Machine-learning estimates, not calculations

formula & space group & case & functional & remark & result \\
\hline
monoclinic HfO2 & - & complex of an interstitial iron atom and an interstitial vanadium atom & surrogate HSE06 hybrid DFT & - & Eb (Fe_i^2+ + vanadium_i^3+ → (Fe_i–vanadium_i)^5+, energy released on pairing) -1 eV \\
4H-SiC & P63mc & Fe on C's site next to Sc on Si's site & surrogate HSE06 & - & binding energy (positive if they attract) (Fe_C(-1) + Sc_Si(-1) → Fe_C–Sc_Si(-2)) -0.16 eV \\
theta-Al2O3 & C2/m & nearest-neighbour configuration of one Si atom in place of a host Al atom and the C-on-O substitution & ML-HSE06 & shallow levels aren't counted & transition level below conduction band (0/-1) 2.06 eV \\